These calculated values have been blurred a little, so none is exact

| crystal | symmetry | system | functional | remark | result |
|---|---|---|---|---|---|
| hexagonal GaN | - | nearest-neighbor Cd(Ga)–Mn(Ga) pair | approximate HSE06 | - | binding energy (positive if they attract) (Cd_Ga(-1) + Mn_Ga(-1) → Cd_Ga–Mn_Ga(-2)) -0.51 eV |
| monoclinic ZrO2 | P2_1/c | nearest-neighbor Ga(Zr)–Ga(Zr) pair | approximate HSE06 | - | binding energy (positive if they attract) (Ga_Zr(-1) + Ga_Zr(-1) → Ga_Zr–Ga_Zr(-2)) 0.08 eV |
| diamond cubic Si | - | nearest-neighbor Ge(Si)–In(Si) pair | approximate HSE06 | Ge_Si–In_Si(0) may not be converged | binding energy (positive if they attract) (Fermi level at the valence band's top) 0.2 eV |
| ordered Hf0.5Zr0.5O2 | Pc | nearest-neighbor C(O)–Sc(Hf) pair, ordered mixed crystal | approximate HSE06 | the host may rearrange around C_O–Sc_Hf(+3); the host may rearrange around C_O(+4) | binding energy (positive if they attract) (C_O(+4) + Sc_Hf(-1) → C_O–Sc_Hf(+3)) 1.27 eV |
| beta-Ga2O3 | - | nearest-neighbor Be(Ga)–Li(i) pair | approximate HSE06 | - | binding energy (positive if they attract) (Fermi level at the conduction band's bottom) 1.39 eV |
| alpha-quartz SiO2 | - | nearest-neighbor Hf(Si)–K(i) pair | approximate HSE06 | the host may rearrange around Hf_Si–K_i(-1); the host may rearrange around K_i(-1) | binding energy (positive if they attract) (Fermi level at the conduction band's bottom) 0.68 eV |
| baddeleyite-type HfO2 | - | nearest-neighbor Ti(Hf)–N(i) pair | approximate HSE06 | Ti_Hf–N_i(+5) may not be converged; Ti_Hf–N_i can rearrange into a lower defect; N_i can rearrange into a lower defect | binding energy (positive if they attract) (Ti_Hf(+1) + N_i(+3) + h⁺ → Ti_Hf–N_i(+5)) 1.29 eV |
| wurtzite ZnO | P6_3mc | nearest-neighbor Ga(Zn)–V(O) pair | approximate HSE06 | - | binding energy (positive if they attract) (Ga_Zn(+1) + v_O(+2) → Ga_Zn–v_O(+3)) -0.99 eV |